InAs$_2$Po (R3m)
functional: ML-r2SCAN+rVV10
universal anisotropy: 3

La$_{15}$C$_9$Se$_6$Br$_{10}$ (P2$_1$/c)
functional: ML-DFT (r2SCAN)
universal anisotropy: 0.8

PrNiPtB$_2$C (C2/m)
functional: ML-DFT (r2SCAN)
universal anisotropy: 0.6

Hf-Ti-Pt compound Hf$_2$TiPt$_9$ (P4/mmm)
functional: ML-DFT (r2SCAN)
universal anisotropy: 0.20

barium cobalt oxide (BaCoO$_2$) (C2/m)
functional: ML-r2SCAN+U
universal anisotropy: 1.6

C2H3KN4O4 (P21/c)
functional: ML-r2SCAN+rVV10
universal anisotropy: 2.3

BaCa$_2$Zn$_5$Ir$_6$Pd (P4/mmm)
functional: ML-DFT (r2SCAN)
universal anisotropy: 1.0

Ti-Nb-Mg compound Ti$_2$NbMg$_6$ (C222)
functional: ML-DFT (r2SCAN)
universal anisotropy: 2.0

La$_3$PuO$_4$Cl$_4$ (Pmm2)
functional: ML-DFT (r2SCAN)
universal anisotropy: 0.6

La-Ta-V-Cu compound La$_4$TaV$_{12}$Cu (R$\bar{3}$m)
functional: ML-DFT (r2SCAN)
universal anisotropy: 0.8

Ba$_2$(SiN$_2$)Br$_2$ (C2/m)
functional: ML-DFT (r2SCAN)
universal anisotropy: 1.6

Co-Ru-Ir compound CoRu$_3$Ir$_{12}$ (P4/mmm)
functional: ML-DFT (r2SCAN)
universal anisotropy: 0.27

MoIrAl3 (Pnma)
functional: ML-DFT (r2SCAN)
universal anisotropy: 0.5

calcium aluminum tantalum oxide (Ca$_4$AlTaO$_8$) (Cmmm)
functional: ML-DFT (r2SCAN)
universal anisotropy: 0.16

indium palladium silver silicide (InPdAgSi$_2$) (I$\bar{4}$m2)
functional: ML-DFT (r2SCAN)
universal anisotropy: 0.5

C$_2$As$_4$LiO$_5$P (P2$_1$/c)
functional: ML-r2SCAN+rVV10
universal anisotropy: 2.5

strontium nickel fluoride (SrNiF) (R$\bar{3}$m)
functional: ML-DFT (r2SCAN)
universal anisotropy: 1.0

HfCo4Zn (F-43m)
functional: ML-DFT (r2SCAN)
universal anisotropy: 2.3

Ag2CuGeS4 (Pmn21)
functional: ML-DFT (r2SCAN)
universal anisotropy: 0.7

Zn9In6Co4Ni5Rh6 (F-43m)
functional: ML-DFT (r2SCAN)
universal anisotropy: 1.1

Mg$_3$Cu$_6$SnGe$_3$Ru$_2$ (P6$_3$/mmc)
functional: ML-DFT (r2SCAN)
universal anisotropy: 0.19

Pd-Pt compound Pd$_7$Pt$_3$ (C2/m)
functional: ML-DFT (r2SCAN)
universal anisotropy: 0.8

lanthanum manganese palladium silicide (LaMnPdSi$_2$) (I$\bar{4}$m2)
functional: ML-DFT (r2SCAN)
universal anisotropy: 0.15

TbRuIn (P-62m)
functional: ML-DFT (r2SCAN)
universal anisotropy: 0.7